# Neural-network predictions for possibly hypothetical materials

When Ba14Hf3Ti6Br4O42 (I4/mmm, no. 139) is calculated with ML-r2SCAN meta-GGA, the CBM effective mass is 1.19 m0.
When Al3Ga3SnGeSb8 (R-3m, no. 166) is calculated with ML-r2SCAN+rVV10, the modulus of rigidity is 26.7 GPa.